## ZrNi4SnO8 (#1)
ML-DFT (r2SCAN) results
average linear thermal expansion coefficient at 300 K: 7.0 10⁻⁶/K